formula; symmetry; system; theory; remark; result
KCoSi6; P4/mmm; (100) surface; ML-r²SCAN+rVV10; -; surface energy 0.93 J/m²
tetragonal Y2Al4Ga2Fe2Pd; P4/mmm; -; ML-r²SCAN; -; plasma frequency 2.69 eV
orthorhombic La2AuAl3 (131) surface; Fmmm; -; ML-RPBE; -; adsorption energy of H by RPBE -0.56 eV
P0.59Si0.35Hf0.06O2.295 glass; -; -; ML-r²SCAN; a learned potential made the glass; static dielectric constant 4.85